Estimated by a model fitted to DFT

* AuZn(110) [Pm-3m]/Pd3Te2(010) [Cmcm] interface: surrogate r2SCAN+rVV10 work of separation (WoS) 1.91 J/m²
* P42/mnm MoO2(101) on P63/mmc Hf2S(0001): surrogate r2SCAN+rVV10 work of separation (WoS) 4.34 J/m²
* PdAs2(100) [Pa-3]/Ir3Si(001) [I4/mcm] interface: surrogate r2SCAN+rVV10 work of separation (WoS) 3.21 J/m²
* I4/mmm VNi3(001) on I4/m Nb4N5(100): surrogate r2SCAN+rVV10 work of separation (WoS) 3.67 J/m²
* AuSn(10-10) [P6_3/mmc]/GaSe(0001) [P6_3/mmc] interface: surrogate r2SCAN+rVV10 (remark: this method failed a lab check: work of separation) work of separation (WoS) 0.28 J/m²
* Li(110) [Im-3m]/MoTe2(001) [P2_1/m] interface: surrogate r2SCAN+rVV10 work of separation (WoS) 1.34 J/m²
* ZrS(001) [P4/nmm]/Pb3O4(100) [Pbam] interface: surrogate r2SCAN+rVV10 (remark: this method failed a lab check: work of separation) work of separation (WoS) 1.29 J/m²
* Nb3Ge(111) [Pm-3n]/Bi2Se3(0001) [R-3m] interface: surrogate r2SCAN+rVV10 (remark: this method failed a lab check: work of separation) work of separation (WoS) 2.42 J/m²
* PtGe2(010) [Pnnm]/YAg(110) [Pm-3m] interface: surrogate r2SCAN+rVV10 work of separation (WoS) 2.47 J/m²
* Im-3m Na(111) on P4/mmm CoPt(101): surrogate r2SCAN+rVV10 work of separation (WoS) 1.76 J/m²
* Sr3GeO(001) [Pnma]/YN(100) [Fm-3m] interface: surrogate r2SCAN+rVV10 work of separation (WoS) 0.57 J/m²
* ZnO(10-10) [P6_3mc]/MgO2H2(0001) [P-3m1] interface: surrogate r2SCAN+rVV10 work of separation (WoS) 0.92 J/m²
* NbN(10-10) [P-6m2]/MgSb2O6(100) [P4_2/mnm] interface: surrogate r2SCAN+rVV10 (remark: this method failed a lab check: work of separation) work of separation (WoS) 1.36 J/m²
* Hf2Te(001) [C2/m]/Nd(0001) [P6_3/mmc] interface: surrogate r2SCAN+rVV10 work of separation (WoS) 1.67 J/m²
* Zr5Al3C(0001) [P6_3/mcm]/Zr5Si3(0001) [P6_3/mcm] interface: surrogate r2SCAN+rVV10 work of separation (WoS) 4.1 J/m²
* Si(110) [Fd-3m]/CuScO2(11-22) [P6_3/mmc] interface: surrogate r2SCAN+rVV10 work of separation (WoS) 1.93 J/m²
* Al(110) [Fm-3m]/Ti(10-11) [P6_3/mmc] interface: surrogate r2SCAN+rVV10 work of separation (WoS) 3.66 J/m²
* TaAs(103) [I4_1md]/Ba2ZnSb2(110) [Ibam] interface: surrogate r2SCAN+rVV10 (remark: this method failed a lab check: work of separation) work of separation (WoS) 0.85 J/m²
* Pr2O3(01-11) [P-3m1]/TlErS2(0001) [R-3m] interface: surrogate r2SCAN+rVV10 work of separation (WoS) 0.6 J/m²
* Fm-3m Rh(111) on I4/mmm NbPd3(101): surrogate r2SCAN+rVV10 work of separation (WoS) 5.43 J/m²
* Mg(10-11) [P6_3/mmc]/VB(010) [Cmcm] interface: surrogate r2SCAN+rVV10 work of separation (WoS) 3.23 J/m²
* Mo2N(100) [I4_1/amd]/Cu3Sn(001) [Pmmn] interface: surrogate r2SCAN+rVV10 work of separation (WoS) 2.6 J/m²
* Sr2Si(100) [Pnma]/ZnSiN2(010) [Pna2_1] interface: surrogate r2SCAN+rVV10 work of separation (WoS) 1.73 J/m²
* Rb2Se(110) [Fm-3m]/Bi2Al4O9(010) [Pbam] interface: surrogate r2SCAN+rVV10 work of separation (WoS) 0.68 J/m²
* R-3m PdCoO2(0001) on P-3m1 CaZn2P2(10-11): surrogate r2SCAN+rVV10 (remark: this method failed a lab check: work of separation) work of separation (WoS) 2.82 J/m²
* Hf3AlN(001) [Cmcm]/PbTiO3(100) [P4mm] interface: surrogate r2SCAN+rVV10 (remark: this method failed a lab check: work of separation) work of separation (WoS) 2.83 J/m²
* InOF(011) [Fddd]/BiPO4(10-10) [P3_121] interface: surrogate r2SCAN+rVV10 work of separation (WoS) 1.1 J/m²
* P-6m2 MoP(0001) on Im-3m Ta(110): surrogate r2SCAN+rVV10 work of separation (WoS) 5.49 J/m²
* SrO(100) [Fm-3m]/Bi2O2Te(101) [I4/mmm] interface: surrogate r2SCAN+rVV10 work of separation (WoS) 0.79 J/m²
* PbO(001)/Na(110) interface: surrogate r2SCAN+rVV10 (remark: this method failed a lab check: a work of adhesion's change between two substrates) interfacial cleavage energy 0.31 J/m²
* LaPt2(110) [Fd-3m]/Y2O3(110) [Ia-3] interface: surrogate r2SCAN+rVV10 (remark: this method failed a lab check: work of separation) work of separation (WoS) 1.66 J/m²
* WS2(0001) [P6_3/mmc]/Ba3V2O8(01-12) [R-3m] interface: surrogate r2SCAN+rVV10 work of separation (WoS) 0.28 J/m²